Surrogate-model predictions.

ML-r2SCAN+rVV10 predicts that a (01-12)-oriented surface of yttrium bismuth sulfide Y4Bi2S9 (space group No. 165) has an ionization energy of 5.6 eV. ML-r²SCAN gives a (100)-oriented surface of ordered Sn0.25Ge0.5Si0.25 (space group No. 122) an ionization energy of 4.8 eV. ML-r²SCAN gives a (11-20)-oriented surface of Be7BO7N (space group No. 156) an ionization energy of 6.0 eV. ML-r²SCAN predicts that a (11-20)-oriented surface of tungstia (WO3) (space group No. 167) has an ionization energy of 8.3 eV. ML-r2SCAN+U+rVV10 predicts that a (01-12)-oriented surface of manganese lanthanum rhenium oxide MnLaReO7 (space group No. 147) has an ionization energy of 7.1 eV. ML-r2SCAN+rVV10 predicts that the (0001) surface of ZnTi(BO3)2 (space group R-3) has an ionization energy of 6.7 eV. ML-r2SCAN+rVV10 predicts that a (010)-oriented surface of ZnGa2SiN4 (space group No. 7) has an ionization energy of 5.7 eV. ML-r²SCAN predicts that a (111)-oriented surface of cesium indium chloride CsInCl3 (space group No. 225) has an ionization energy of 5.4 eV. ML-r²SCAN predicts that a (11-4)-oriented surface of sodium yttrium scandium sulfide Na3YSc2S6 (space group No. 12) has an ionization energy of 5.4 eV. ML-r²SCAN gives a (110)-oriented surface of B4O3N2 (space group No. 15) an ionization energy of 7.0 eV. ML-r2SCAN+rVV10 gives a (10-2)-oriented surface of SiPSe (space group No. 4) an ionization energy of 5.7 eV. ML-r2SCAN+rVV10 gives the (10-10) surface of SrMg2BeI8 (space group P-62c) an ionization energy of 6.5 eV. ML-r2SCAN+rVV10 predicts that a (001)-oriented surface of Sr-Mg-Bi compound SrMg5Bi4 (space group No. 10) has an ionization energy of 4.0 eV. ML-r²SCAN predicts that the (010) surface of Cd2SnO4 (space group Pbam) has an ionization energy of 6.1 eV. ML-r2SCAN+rVV10 gives a (101)-oriented surface of potassium mercury chloride K3HgCl5 (space group No. 140) an ionization energy of 6.4 eV. ML-r²SCAN gives the (10-14) surface of GeTaN3 (space group R-3m) an ionization energy of 5.8 eV. ML-r2SCAN+U+rVV10 predicts that a (0001)-oriented surface of Hf2Mo5P3O23 (space group No. 174) has an ionization energy of 6.6 eV. ML-r²SCAN gives the (010) surface of Ti2PoO6 (space group Pnma) an ionization energy of 6.8 eV. ML-r²SCAN gives a (210)-oriented surface of C13H14N2O6 (space group No. 1) an ionization energy of 5.9 eV. ML-r2SCAN+rVV10 gives a (011)-oriented surface of strontium beryllium antimonide Sr2BeSb2 (space group No. 59) an ionization energy of 3.2 eV. ML-r²SCAN gives the (211) surface of Gd2VO5 (space group Pnma) an ionization energy of 4.2 eV. ML-r²SCAN gives the (111) surface of La4Zn3O9 (space group P21/c) an ionization energy of 5.0 eV. ML-r²SCAN predicts that a (10-10)-oriented surface of aluminum zirconium tantalum oxide AlZrTaO6 (space group No. 150) has an ionization energy of 7.7 eV. ML-r²SCAN gives a (100)-oriented surface of sodium indate (NaInO2) (space group No. 33) an ionization energy of 5.1 eV.